Estimates, from a fitted model

# ML-estimated band gap [eV]; ML-estimated atomic volume [Å³]; ML-estimated enthalpy of formation [eV/atom]; ML-estimated hardness H [gigapascals]
Se0.25S0.75: 2.3 26 0.00 0.63
Zn6S5Br2: 2.9 22 -1.01 1.75
SrNa2Ta2O7: 3.8 13.2 -2.97 6.8
Ba1.94Ca0.06TbInSe5: 2.3 30 -1.84 2.35
Al0.23In0.02Ga0.675Fe0.075N: 3.0 11.3 -0.87 14.3
KZn2C0.2B0.8Cl2Se3: 3.9 26 -1.04 1.83
PtAs1.98Sb0.02O6: 2.5 10.6 -1.17 9.3
NaP3H2S9: 2.9 21 -0.41 1.14
Rb2NbLiSe4: 2.4 32 -1.23 1.15
Tl2Ru2O7: 0.41 12.0 -1.03 9.3
In8S6.1Te8.9: 1.2 29 -0.44 1.19
orthorhombic Hg0.53Mg0.47S (Pmn21): 2.4 24 -0.90 1.46
Li4Ge2Pt3Se9: 1.2 21 -0.70 2.15
Bi4Cl3I0.95Br0.05O4: 2.3 20 -1.26 1.39
hexagonal F2 (P63/mmc): 6.3 15.1 -0.22 0.53
Mg0.3Mn0.7GeN2 (Pna21): 2.7 11.9 -0.52 12.1
CsAlGe2S6: 3.3 26 -0.96 3.00
Be2Ge2As3P: 1.5 19.0 -0.24 9.1
Re2Ba0.5Pb0.5O8: 3.4 16.2 -1.83 3.22
Ba1.2Sr0.8V3O9: 2.9 15.3 -2.78 4.35
Ga0.917In0.083As0.2Sb0.8: 0.62 28 -0.23 4.25
AgDyTe2: 1.2 29 -1.02 1.39
Cs0.96CeCdAg0.04Se3: 2.3 33 -1.60 1.44
NiAs1.7P0.3O6: 3.8 10.9 -1.52 6.5